ML estimates for real and hypothetical materials (not first-principles results).

ML-r²SCAN+rVV10 with HSE06 band edges run on Fm-3m NaI(100) on Fm-3m Ba2MgWO6(110) finished: valence offset (film less substrate) = 1.05 eV
ML-r²SCAN run on silver manganese oxide (Ag₆Mn₇O₁₂) [C2/m] finished: bulk modulus = 131 GPa
ML-r²SCAN+rVV10 with HSE06 band edges run on film of W(110) on Ti-ended CaTiO₃(010) finished: electron barrier = 0.34 eV
ML-r²SCAN+rVV10 run on cesium strontium gallium selenide (CsSrGaSe₃) [P6₃], neutral Cs vacancy, at the Cs-rich extreme finished: formation energy = 3.99 eV
ML-r²SCAN+U run on thallium chromium vanadium oxide (TlCrV₂O₇) [P2/c], (011) surface, from the bulk band edges finished: ionization energy = 6.47 eV
ML-r²SCAN run on Er2OsPd [Fm-3m] finished: formation energy = -0.60 eV per atom
ML-r²SCAN run on Ni6HgMoP2N2 [P-3m1], (01-13) surface finished: adsorption energy of NH3 by r2SCAN = -1.09 eV
ML-r²SCAN run on amorphous W–Hf–O (19.4 at.% W, 7.5 at.% Hf and 73.1 at.% O) (remark: a learned potential made the glass) finished: static dielectric constant = 10.9
ML-r²SCAN run on calcium palladium silver germanide (Ca₂PdAg₃Ge₄) [P4̄m2] finished: plasma frequency = 5.34 eV
ML-r²SCAN with HSE06 band edges run on Sc2SnSe5 [P-6m2], Sn on Sc's site (remark: further charges may be stable) finished: transition level above valence band (0/-1) = 0.54 eV
ML-r²SCAN with HSE06's shift run on amorphous Hf71Ti16Zr13 oxide (remark: a learned potential made the glass; this method failed a lab check) finished: predicted Tauc gap = 4.37 eV
ML-r²SCAN run on K2CdSnO4 [P212121] finished: electron effective mass = 0.40 electron masses
ML-r²SCAN+rVV10 with HSE06 band edges run on film of Bi(0001) on Al-ended LiAlO₂(101) finished: electron barrier = 3.04 eV
ML-r²SCAN+rVV10 run on thorium technetium chloride (ThTc₂Cl₁₀) [I4₁/a] finished: mean lattice thermal conductivity with one isotope of each element at 300 K by the Boltzmann equation in r2SCAN = 0.74 W/(m K)
ML-r²SCAN run on Sr5Mg12In4Sn7Pt4 [P4/mmm] finished: formation energy = -0.61 eV per atom
ML-r²SCAN+rVV10 with HSE06 band edges run on P-3m1 TiSe2(0001) on Cmcm Ta3N5(001) (remark: this method failed a lab check) finished: electron barrier = 2.08 eV